orthorhombic MoP2(010) on cubic Cu(110), coincidence cell 3 | ML-r2SCAN+rVV10 (remark: this method failed a lab check) | ideal work of separation (W_sep) 2.22 J m-2
cubic ZnSe(110) on tetragonal MgGeAs2(101) | ML-r2SCAN+rVV10 (remark: this method failed a lab check) | ideal work of separation (W_sep) 0.56 J m-2
rhombohedral Bi2Te3(0001) on orthorhombic AuSn4(001) | ML-r2SCAN+rVV10 (remark: this method failed a lab check) | ideal work of separation (W_sep) 0.43 J m-2
tetragonal Zr3Ge(110) on orthorhombic BeSiN2(100) | ML-r2SCAN+rVV10 (remark: this method failed a lab check) | ideal work of separation (W_sep) 3.26 J m-2
F-43m BeS(111)B on R-3c Ga2O3(01-12) | ML-r2SCAN+rVV10 (remark: this method failed a lab check) | ideal work of separation (W_sep) 1.78 J m-2
rhombohedral YOF(0001) on cubic Cu2O(111) | ML-r2SCAN+rVV10 (remark: this method failed a lab check) | ideal work of separation (W_sep) 0.73 J m-2
hexagonal Sc5Si3(10-10) on hexagonal AlN(10-10) | ML-r2SCAN+rVV10 (remark: this method failed a lab check) | ideal work of separation (W_sep) 2.50 J m-2
orthorhombic OsAs2(010) on hexagonal BaAgP(10-12) | ML-r2SCAN+rVV10 (remark: this method failed a lab check) | ideal work of separation (W_sep) 1.39 J m-2
cubic TaIr3(110) on tetragonal CuGaSe2(110) | ML-r2SCAN+rVV10 (remark: this method failed a lab check) | ideal work of separation (W_sep) 2.86 J m-2
P63/mmc MnSb(10-10) on Fd-3m Si(110), fit 2 | ML-r2SCAN+rVV10 (remark: this method failed a lab check) | ideal work of separation (W_sep) 1.73 J m-2
P63/m PrBr3(10-11) on Pn-3m Cu2O(111) | ML-r2SCAN+rVV10 (remark: this method failed a lab check) | ideal work of separation (W_sep) 0.67 J m-2
SiO2(001) (I-42d) on trigonal SiO2(10-10), coincidence cell 2 | ML-r2SCAN+rVV10 (remark: this method failed a lab check) | ideal work of separation (W_sep) 3.92 J m-2
Pbcn CaB2O4(101) on Fm-3m PbS(100) | ML-r2SCAN+rVV10 (remark: this method failed a lab check) | ideal work of separation (W_sep) 0.43 J m-2
cubic BaO(100) on hexagonal Zr2InN(0001) | ML-r2SCAN+rVV10 (remark: this method failed a lab check) | ideal work of separation (W_sep) 1.65 J m-2
cubic Bi2Ir2O7(100) on SiO2(001) (P41212) | ML-r2SCAN+rVV10 (remark: this method failed a lab check) | ideal work of separation (W_sep) 1.87 J m-2
cubic Au(100) on tetragonal Nb3Si(100) | ML-r2SCAN+rVV10 (remark: this method failed a lab check) | ideal work of separation (W_sep) 3.58 J m-2